Estimates for ideal, clean interfaces

Mg(0001) on ThO2(111) (fluorite structure) by estimated r2SCAN+rVV10 (remark: this method failed a lab check: a work of adhesion's change between two substrates) => work of separation W_sep 0.54 J/m2